Estimated by a model fitted to DFT

the β-W(110)/Sr2SnS4(100) interface was studied in ML-estimated r2SCAN+rVV10 (remark: this method failed a lab check: work of separation), where its work of separation W_sep equals 2.36 J m-2. Within ML-estimated r2SCAN+rVV10, the ZnAl2S4(110)/As2S3(010) interface is found to have a work of separation W_sep of 0.26 J m-2. Within ML-estimated r2SCAN+rVV10, the MgSb2O6(100)/BaCl2(100) interface is found to have a work of separation W_sep of 0.84 J m-2. Within ML-estimated r2SCAN+rVV10, Fm-3m RbCl(100) on I4/mmm Ba2ZrO4(001) is found to have a work of separation W_sep of 0.34 J m-2.